Estimates, from a fitted model

# ML-estimated shear wave velocity [km/s]; ML-estimated linear thermal expansion coefficient [ppm/K]; ML-estimated formation enthalpy [eV/at.]; ML-estimated polycrystalline bulk modulus [gigapascals]; ML-estimated temperature of fusion [K]
Y0.95Nb0.05 = 2.3, 10, -0.06, 43.1, 1576
Mg0.12Cu0.88Sn2O5 = 3.4, 7.5, -1.70, 173, 1713
Ba0.42Ni4Sb6.55Sn5.45 = 2.5, 13, -0.27, 86, 1048
CuScSO = 3.2, 13, -2.17, 107, 1697
Ho2ZrS5 = 2.8, 13, -2.13, 90, 1849
Hf2InC0.5N0.5 (P63/mmc, No. 194) = 2.8, 7.9, -0.98, 162, 2448
Cs3CuBr5 = 1.1, 34, -1.56, 12.7, 752
BaMg0.7Zn1.3As2 = 2.6, 15, -0.87, 51, 1555